Estimated by a model fitted to DFT

formula	functional	remark	work of separation per unit area [J/m2]
monoclinic ZrTe3(001)/cubic MgTe2(110) interface	estimated r2SCAN+rVV10	this method failed a lab check: work of separation	0.26
hexagonal Pd2Si(10-10)/orthorhombic CaH2(100) interface	estimated r2SCAN+rVV10	this method failed a lab check: work of separation	1.94
cubic NiMnSb(111)/trigonal HfS2(0001) interface	estimated r2SCAN+rVV10	this method failed a lab check: work of separation	1.28
cubic Fe3O4(100)/rhombohedral Ni3Se2(10-11) interface	estimated r2SCAN+rVV10	-	1.27